Predictions of a model fitted to DFT for materials that may not exist:

CuTi5S10 (P-1), (023) surface | ML-RPBE | adsorption energy of OH by RPBE: 0.10 eV
MnNi4Ga3 (P4/mmm), (2 2 1) facet | ML-DFT (r2SCAN) | surface energy: 1.62 J/m²
CuPdSbSe3 (P212121), substitutional N impurity at the Se site (N_Se) | ML-hybrid DFT (HSE06) (remark: further charges may be stable) | transition level above valence band (0/-1): 0.03 eV
Ba2Th3N4 (P-3m1) | ML-r2SCAN, quasi-harmonic to first order | mean linear thermal expansion at 300 K by r2SCAN: 10.2 10⁻⁶/K
Y2Mn2O7 (Fd-3m) | ML-PBEsol+U (remark: without LO-TO splitting) | highest zone-center phonon frequency: 688 cm⁻¹
Zr3CoFe7 (R32) | ML-DFT (r2SCAN) | plasma frequency: 2.85 eV
In0.9375Al0.0625As0.875Sb0.125/Cd0.375Hg0.625Se heterostructure on ZnTe(001) | ML-HSE06 with spin–orbit coupling (remark: this method failed a lab check) | electron barrier from the first layer into the second: -0.41 eV
Ba2PdRh2 (Cmce), (1 1 1) facet | ML-DFT (r2SCAN) | work function: 2.06 eV
ScHg4Te2Se4 (I-42m) | ML-r2SCAN+rVV10 | estimated band gap: 0.00 eV
Pd13Fe2 (P-1), (2 0 -1) facet | ML-RPBE | surface energy: 1.22 J/m²
ThPt2Si (Pnma), (1 0 1) facet | an ML model of the study of adsorption in HSE06 (starting from r2SCAN's structures) | adsorption energy of H by HSE06: -0.51 eV
HfS2(0001) on RbLaS2(0001), coincidence cell 3 | ML-r2SCAN+rVV10 with HSE06 band edges | valence offset (film less substrate): -1.14 eV
UIrPt4 (F-43m) | ML-DFT (r2SCAN) | formation energy: -0.50 eV per atom
CaMgCu10F16 (I-4) | ML-DFT (r2SCAN) | estimated band gap: 0.00 eV
K3UBr6 (P21/c) | ML-r2SCAN+U | formation energy: -1.93 eV per atom
AuGa2–ZnSe(001) interface | ML-r2SCAN with HSE06 band edges (remark: this method failed a lab check) | electron barrier: 0.93 eV